Estimates for ideal, clean interfaces

Task: estimate the ML-predicted r2SCAN+rVV10 result for a film of P2_1/c Pt5Se4 (001) on R-3m RbTbSe2 (10-14) (remark: this method failed a lab check: work of separation).
Answer: work of separation per unit area 0.62 J m-2

Task: estimate the ML-predicted r2SCAN+rVV10 result for a film of Pm-3n Cr3Si (110) on P-3m1 Co2AlSi2 (01-11).
Answer: work of separation per unit area 4.83 J m-2

Q: What does ML-predicted r2SCAN+rVV10 give for V (110) in contact with corundum-structured Ga2O3 (0001) (remark: this method failed a lab check: a work of adhesion's change between two substrates)?
A: The interface separation energy is 2.47 J m-2.

Task: estimate the ML-predicted r2SCAN+rVV10 result for a film of I-42d CdGeAs2 (101) on F-43m ZnTe (110).
Answer: work of separation per unit area 0.49 J m-2